Estimates, from a fitted model

# ML-estimated elastic constant C13 [GPa]; ML-estimated modulus of compression [gigapascals]; ML-estimated thermal conductivity κ [W/(cm K)]
EuAl3 31 60 0.156
I4/mcm RbC3 9 22.6 0.0449
Ag5Ge0.7Si2.3 76 95 0.208
Mg2Sc 25 51 0.236
R-3c NiCCl3 9 20.2 0.0266
Os0.25Rh0.75 210 295 1.15